Surrogate-model predictions

crystal & system & theory & remark & result \\
\hline
2H-MoS2 & nearest-neighbor pair of a Sn_Mo substitution and C replacing a Mo atom & ML-estimated HSE06 & shallow levels aren't counted & E(-1/-2) − E_VBM 0.62 eV \\
c-Si & Ga in place of one Si atom beside Al replacing a Si atom & ML-estimated HSE06 & shallow levels aren't counted & ε(-1/-2) above the valence band maximum 0.85 eV \\
zircon-type ZrSiO4 & Cd substituting for Zr as a nearest neighbour of an empty Si lattice site & ML-predicted HSE06 & shallow levels aren't counted & ε(-1/-2) above the valence band maximum 1.7 eV \\
diamond & B_C-V_C complex & ML-HSE06 & shallow levels aren't counted & ε(+1/0) above the valence band maximum 0.94 eV \\